# A fitted model's guesses for known or invented materials (not calculations)

1. GaN(11−20) (wurtzite structure) covered by AgMg(110): ML-r²SCAN+rVV10 (remark: this method failed a lab check) work of interfacial separation per unit area 1.57 J/m²
2. PtSiSb (space group Pbca, orthorhombic), carbon incorporated on the antimony sublattice, defect formation energy minimized over growth conditions: ML-r²SCAN with HSE06 band edges (remark: further charges may be stable) defect formation energy at mid-gap 4.78 eV
3. KBiF4 (space group Pnma), (1 0 0) face: ML-r2SCAN E<sub>surf</sub> 0.39 J/m²
4. Y–Zr–Nb–O glass (30.7 at.% Y, 4.2 at.% Zr, 3 at.% Nb and 62 at.% O): ML-r2SCAN (remark: a learned potential made the glass) DC dielectric constant 20.1